Lu₂Zr₂O₇ (#227), vacancy-mediated lutetium self-diffusion, ion charge: 3, path: the easiest | ML-HSE06 on a learned potential's paths | activation barrier for hopping: 2.2 eV
Y2BaO5 (C2/c), Y migration by the vacancy mechanism, charge: 3, path: the easiest | ML-r²SCAN+U on a learned potential's paths | activation barrier for hopping: 2.3 eV
Zn2ZrGeN4 (Cc), Zr migration by the vacancy mechanism, charge: 2, path: the easiest | ML-HSE06 on a learned potential's paths | activation barrier for hopping: 1.9 eV
ordered Zr₀.₅Ti₀.₅Ge₃ (#15), vacancy-mediated germanium self-diffusion, path: the easiest | ML-r²SCAN on a learned potential's paths | activation barrier for hopping: 0.3 eV
BeZnSe2 (P-4m2), Se migration by the interstitial mechanism, path: the easiest | ML-HSE06 on a learned potential's paths | activation barrier for hopping: 0.3 eV
Cu₂Ti₃O₇ (#14), vacancy-mediated titanium self-diffusion, ion charge: 2, path: the easiest | ML-r²SCAN on a learned potential's paths | activation barrier for hopping: 1.5 eV
KZr₅S₈ (#12), diffusion of interstitial sulfur, path: the easiest | ML-r²SCAN on a learned potential's paths | activation barrier for hopping: 0.8 eV
ordered Hg₀.₁₂₅Zn₀.₈₇₅Se (#216), diffusion of interstitial mercury, ion charge: 2, path: the easiest | ML-r²SCAN on a learned potential's paths | activation barrier for hopping: 0.5 eV
Sr2Mg3S5 (I4/mmm), S migration by the interstitial mechanism, path: the easiest | ML-r²SCAN on a learned potential's paths | activation barrier for hopping: 0.5 eV
Ac₃Si₂S₈Cl (#15), vacancy-mediated chlorine self-diffusion, ion charge: -1, path: the easiest | ML-r²SCAN on a learned potential's paths | activation barrier for hopping: 1.5 eV
ordered Mg₀.₈Zn₀.₂S (#82), diffusion of interstitial magnesium, ion charge: 1, path: the easiest | ML-r²SCAN on a learned potential's paths | activation barrier for hopping: 0.9 eV
Ni₃BN (#221), vacancy-mediated nitrogen self-diffusion, path: the easiest | ML-r²SCAN on a learned potential's paths | activation barrier for hopping: 1.8 eV
K₂ZnSi₂O₆ (#20), vacancy-mediated zinc self-diffusion, ion charge: 2, path: the easiest | ML-HSE06 on a learned potential's paths | activation barrier for hopping: 1.2 eV
La₃Ag₃Sb₄ (#220), diffusion of interstitial antimony, ion charge: 2, path: the easiest | ML-r²SCAN on a learned potential's paths | activation barrier for hopping: 0.5 eV
ZrSi (#63), diffusion of interstitial silicon, path: the easiest | ML-r²SCAN on a learned potential's paths | activation barrier for hopping: 1.2 eV
HfC (P3m1), C migration by the interstitial mechanism, path: the easiest | ML-r²SCAN on a learned potential's paths | activation barrier for hopping: 0.7 eV
åkermanite-type Ba₂MnGe₂O₇, diffusion of interstitial barium, ion charge: 2, path: the easiest | ML-HSE06 on a learned potential's paths | activation barrier for hopping: 0.8 eV
Mn₅SiP₂ (#140), vacancy-mediated manganese self-diffusion, path: the easiest | ML-r²SCAN on a learned potential's paths | activation barrier for hopping: 1.6 eV
Gd₂TiO₅ (#62), vacancy-mediated oxygen self-diffusion, ion charge: -2, path: the easiest | ML-r²SCAN on a learned potential's paths | activation barrier for hopping: 0.6 eV
Be₁₃C₅N₂ (#164), vacancy-mediated nitrogen self-diffusion, ion charge: -3, path: the easiest | ML-HSE06 on a learned potential's paths | activation barrier for hopping: 3.5 eV
Co₂TiO₄ (#62), vacancy-mediated cobalt self-diffusion, ion charge: 2, path: the easiest | ML-r²SCAN+U on a learned potential's paths | activation barrier for hopping: 0.7 eV
MgTe (#216), vacancy-mediated magnesium self-diffusion, ion charge: 2, path: the easiest | ML-HSE06 on a learned potential's paths | activation barrier for hopping: 0.7 eV
NiMo (P4/m), Ni migration by the interstitial mechanism, path: the easiest | ML-r²SCAN on a learned potential's paths | activation barrier for hopping: 0.5 eV
VGe4 (C2/c), Ge migration by the vacancy mechanism, path: the easiest | ML-HSE06 on a learned potential's paths | activation barrier for hopping: 0.3 eV
CdZn4Se5 (I-4m2), Zn migration by the vacancy mechanism, charge: 2, path: the easiest | ML-HSE06 on a learned potential's paths | activation barrier for hopping: 1.2 eV
Zr₄CrSi₃ (#140), vacancy-mediated silicon self-diffusion, path: the easiest | ML-r²SCAN on a learned potential's paths | activation barrier for hopping: 1.6 eV
Hf4PdAl (I422), Pd migration by the vacancy mechanism, path: the easiest | ML-r²SCAN on a learned potential's paths | activation barrier for hopping: 1.6 eV
VB2 (P63/mmc), B migration by the vacancy mechanism, path: the easiest | ML-r²SCAN on a learned potential's paths | activation barrier for hopping: 1.0 eV
Cr₂N (#13), vacancy-mediated nitrogen self-diffusion, path: the easiest | ML-r²SCAN on a learned potential's paths | activation barrier for hopping: 2.1 eV
Ba₂ZnWN₄ (#70), diffusion of interstitial zinc, ion charge: 2, path: the easiest | ML-HSE06 on a learned potential's paths | activation barrier for hopping: 0.5 eV
Na₂WO₃ (#14), diffusion of interstitial sodium, ion charge: 1, path: the easiest | ML-r²SCAN on a learned potential's paths | activation barrier for hopping: 0.2 eV
Mg3Al2Zn3Te8 (P21), Mg migration by the vacancy mechanism, charge: 2, path: the easiest | ML-HSE06 on a learned potential's paths | activation barrier for hopping: 1.0 eV